Estimated by a model fitted to DFT

Crystal, Functional, Remark, Work of separation per unit area [J m⁻²]
NbGa3(101) [I4/mmm] grown on KPrO2(10-14) [R-3m], ML-predicted r2SCAN+rVV10, this method failed a lab check: work of separation, 0.88